Neural-network predictions for possibly hypothetical materials (not simulated directly)

Sc3Fe2Cu3PdO11 [Imma] was studied in ML-r2SCAN+U, where its m_h* (DOS) equals 4 m_0.